Output of a DFT surrogate for real and hypothetical materials (not calculations).

Si0.818N0.182:H glass (45 at.% H, 2.044 g/cc) by ML-r²SCAN+rVV10 (remark: a learned potential made the glass; the potential biases the coordination) -> average atomic coordination 3.8